Estimated by a model fitted to DFT

formula; space group; system; theory; remark; result
diamond cubic Si; -; Pd_Si-Sn_Si complex; surrogate HSE06; shallow levels aren't counted; transition level above valence band (+2/+1) 0.05 eV
monoclinic ZrO2; -; Cl at an O site next to a Mn interstitial; surrogate HSE06; -; binding energy of the pair in charge state +5 -0.56 eV
In2O3; Ia-3; W migration by the interstitial mechanism, bixbyite, charge +6; estimated r2SCAN; -; long-range migration barrier 1.85 eV
monoclinic HfO2; -; nearest-neighbour pair of Ta on the Hf sublattice and the Li_i defect; surrogate HSE06; -; equilibrium binding energy at mid-gap -0.13 eV
bixbyite Y2O3; -; first-neighbour pair formed by Na at a site normally held by Y and one Te atom in place of a host O atom; ML-estimated HSE06; shallow levels aren't counted; (+4/+2) level measured from the valence band maximum 0.51 eV
4H-SiC; P63mc; 1NN complex of one Cu atom in place of a host C atom with the F interstitial; ML-HSE06; shallow levels aren't counted; +1/0 ionization level above the VBM 1.1 eV
h-BN; -; Ga_B substitutional defect directly beside Cr at an interstitial site; ML-estimated HSE06; -; complex binding energy for total charge -1 2.51 eV
α-Al2O3; -; complex of tantalum at an aluminum site and a F_i interstitial; ML-predicted HSE06; shallow levels aren't counted; thermodynamic +2/+1 level above the valence band 0.68 eV
cubic BAs; -; I_As-V_As complex; surrogate HSE06; -; charge-conserving binding energy for I_As(0) + v_As(0) → I_As–v_As(0) 1.63 eV
monoclinic Ga2O3; -; Ge_Ga-Ga_i pair; ML-HSE06; -; complex binding energy with E_F at the conduction band's bottom 0.22 eV
zinc-blende ZnTe; -; In atom at an interstitial site in the +3 charge state; ML-predicted r2SCAN; -; migration enthalpy 1.23 eV
Hf0.5Zr0.5O2 in hafnia's polar orthorhombic form, with Hf and Zr in alternate (001) planes; -; first-neighbour pair formed by a single Mg atom replacing Hf and Be occupying one Hf site; surrogate HSE06; shallow levels aren't counted; E(0/-1) − E_VBM 1.44 eV
zinc-blende GaSb; F-43m; S on Sb's site next to Si on Ga's site; surrogate HSE06; -; Fermi-level-dependent binding energy at the conduction band's bottom 0.55 eV
cubic Sc2O3; -; complex of a Ge_Sc substitution and a Be interstitial; ML-predicted HSE06; shallow levels aren't counted; ε(+3/+1) − E_V 3.22 eV
quartz-type GeO2; -; Al on Ge's site next to C on O's site; surrogate HSE06; shallow levels aren't counted; 0/-1 level below the conduction band minimum 1.63 eV
wurtzite ZnO; P63mc; extra, interstitial C atom paired with a F interstitial; ML-estimated HSE06; shallow levels aren't counted; transition level above valence band (+1/0) 1.82 eV
wurtzite AlN; -; nearest-neighbour configuration of the O-on-N substitution and Zr substituting for Al; surrogate HSE06; -; binding energy (positive if they attract) (between neutral defects) 1.43 eV
CuAu-I ordered InGaAs2; -; nearest-neighbour configuration of interstitial Co and one Be atom in place of a host In atom, an ordered alloy; estimated HSE06; -; binding energy (positive if they attract) (Be_In(-1) + Co_i(+1) → Be_In–Co_i(0)) 0.52 eV
rhombohedral LaAlO3; -; Mn on Al's site next to Si on Al's site; ML-predicted HSE06; -; Fermi-level-dependent binding energy at mid-gap 0.28 eV
bulk 2H-MoS2; -; nearest-neighbor pair of F substituting for S and Al substituting for Mo; ML-HSE06; -; binding energy (positive if they attract) (Fermi level at the valence band's top) 1.3 eV
2H-WS2; -; As_W substitutional defect immediately neighbouring Si on the W sublattice; estimated HSE06; -; reaction energy gain for As_W(0) + Si_W(0) → As_W–Si_W(0) 0.11 eV
zinc-blende SiGe; F-43m; nearest-neighbor pair of substitutional nitrogen on the silicon sublattice and aluminum in place of one germanium atom, an ordered alloy; ML-predicted HSE06; shallow levels aren't counted; (0/-1) level measured from the valence band maximum 0.79 eV
MgO; Fm-3m; In_Mg-N_O complex; ML-predicted HSE06; -; binding energy (positive if they attract) (Fermi level at the conduction band's bottom) 0.56 eV
hexagonal GaN; -; W on Ga's site next to Y on Ga's site; estimated HSE06; -; pair binding energy at total charge +2 0.17 eV